Calculated results with some random noise added

According to approximate HSE06, a Sr_Hf-Cu_i pair in monoclinic HfO2 (P2_1/c) (remark: the host may rearrange around Sr_Hf–Cu_i(-3)) has an E_bind for (Sr_Hf–Cu_i)^{3-} formed from Sr_Hf^{2-} + Cu_i^{-} (energy cost of separating the pair) of -0.15 eV.

According to approximate HSE06, a Cd_Ga-Be_i pair in GaN has an E_bind for neutral pair from neutral constituents (energy cost of separating the pair) of 4.14 eV.